Surrogate-model predictions

According to surrogate r²SCAN+rVV10, a V2AlC(0001)/PdAs2(111) stack has a work of separation per unit area of 3.75 J/m^2. According to surrogate r²SCAN+rVV10, a PrMg(110)/SnO2(110) stack (remark: this method failed a lab check: work of separation) has a work of separation per unit area of 3.67 J/m^2.